A fitted model's guesses for real and hypothetical materials

Calculations on LiBiS2 (P63/mmc) with ML-HSE06 yield a predicted direct band gap of 2.03 eV.